single-layer MoSSe (Se side down) on a zirconium silicon selenide electrode by ML-r2SCAN+rVV10 with HSE06 band edges (remark: this method failed a lab check) -> φ_Bn 1.35 eV
MoSc₂MgO₆ (space group No. 1) by ML-HSE06 -> high-frequency dielectric constant ε_∞ 4.38
Ag3TeS (space group R-3m), neutral S vacancy, S-rich by ML-r2SCAN -> defect formation energy 1.17 eV
amorphous Ge₃₃Te₁₅S₅₂ (at.%) by ML-r2SCAN+rVV10 (remark: a learned potential made the glass) -> mass density 3.40 g/cm³
amorphous Ge₁₅Te₃₀Se₃₀S₂₅ (at.%) by ML-r2SCAN+D3 (remark: a learned potential made the glass) -> formation energy per atom -0.05 eV atom⁻¹
Ni3Ga2Ge (space group Pmma), (001) surface by ML-r2SCAN -> surface energy 1.40 J/m2
BP₇O₁₀N₆ (space group No. 1) by ML-r2SCAN -> isotropic average of the lattice thermal conductivity tensor at room temperature without isotopic disorder (phonon Boltzmann equation, r2SCAN meta-GGA) 17.1 W/m-K
C10H12O4 (space group P-1) by ML-r2SCAN+rVV10 -> effective mass (holes) 5.5 m_e
amorphous Si₀.₅₁Ta₀.₂₈Y₀.₂₁O₁.₂₄N₀.₅₃ by an ML model of a learned potential -> mass density 4.92 g/cm³
zirconia/Co₃Zr interface by ML-r2SCAN (remark: a learned potential made the glass) -> unrelaxed W_ad 3.15 J/m2
SnNiSc₆Mg (space group No. 189) by ML-r2SCAN -> ħω_p 1.91 eV
junction between SrTi₀.₅Hf₀.₅O₃ and KSb₀.₂₅Cr₀.₇₅O₃, pseudomorphic on Sr₀.₅Ca₀.₅ZrO₃(001) by an ML model of a dielectric-dependent hybrid+SOC (remark: this method failed a lab check) -> CBO (second layer relative to the first layer) -2.02 eV
junction between calcium titanate and KSb₀.₅Ta₀.₅O₃, pseudomorphic on SrTiO₃(001) by an ML model of a dielectric-dependent hybrid+SOC (remark: this method failed a lab check) -> VBO (first layer relative to the second layer) 0.71 eV
ZnF2 (space group P42/mnm), Zn migration by the interstitial mechanism, charge: 2, path: the easiest by ML-r2SCAN on a learned potential's paths -> migration energy 0.42 eV
AlMn₈Ti₃ (space group No. 12) by ML-r2SCAN -> estimated band gap E_g 0.00 eV
AuLaS₂ (space group No. 58), point defect Sᵢ by ML-r2SCAN+rVV10 with HSE06 band edges (remark: further charges may be stable) -> (+1/0) thermodynamic transition level above the valence band edge 0.46 eV